crystal & symmetry & method & reflectance at a wavelength of 650 nm [%] \\
\hline
rhombohedral Ir5Co2Sr2 & R-3m & ML-r2SCAN & 68 \\
tetragonal Pt9ZrY2 & P4/mmm & ML-r2SCAN & 55 \\
Mg5PdC2Ge2 & P4/mbm & ML-r2SCAN & 50 \\
tetragonal HfZr7Co28P16Pt4 & P-42m & ML-r2SCAN & 54 \\
monoclinic SnIn6Sr2 & C2/m & ML-r2SCAN & 68 \\
tetragonal Pt2Sn3Ni27Zn4 & P4/mmm & ML-r2SCAN & 68 \\
HfRuPd6 & P4/mmm & ML-r2SCAN & 58 \\
monoclinic InNb4Zr & C2/m & ML-r2SCAN & 61 \\